Approximate values: calculated results with some random noise added.

The segregation energy (from the interior of In0.5Ga0.5P) that approximate HSE06 assigns to N in place of As or P at the interface of In0.5Ga0.5P on GaAs(001) (1.56×10¹⁴ per cm²) is -0.04 eV.
For the a-ZrO₂–crystalline Cu₃Al interface (remark: a learned potential made the glass), we find the approximate r2SCAN unrelaxed work of separation to be 1.6 J/m².
If you need the binding energy (positive if they attract) (Si_Ga(+1) + Si_Ga(+1) → Si_Ga–Si_Ga(+2)) for Si incorporated on the Ga sublattice complexed with Si incorporated on the Ga sublattice in wurtzite gallium mononitride, approximate HSE06 gives about -0.3 eV.
Estimated binding energy (positive if they attract) (between neutral defects) for B incorporated on the Al sublattice complexed with the H interstitial in 2H-aluminium nitride (approximate HSE06): 0.77 eV.
Entry for O_i at the Si/Si₀.₇₅Ge₀.₂₅(001) heterointerface (1.66×10¹⁴ per cm²) (remark: the alloy is an ordered stand-in; a nearly equal site gives another shift): approximate r2SCAN shift of the band offsets (Si less Si0.75Ge0.25) = -0.06 eV.
Checked the approximate r2SCAN migration barrier (in all three dimensions) for Ca interstitial migration in ordered zinc blende Si₀.₅Ge₀.₅ (F4̄3m, +2 charge state) and got about 0.9 eV.
System: O incorporated on the N sublattice complexed with Sn incorporated on the Ga sublattice in wurtzite gallium mononitride (P6₃mc); functional: approximate HSE06; binding energy (positive if they attract) (Fermi level at the conduction band's bottom): about 0.96 eV.
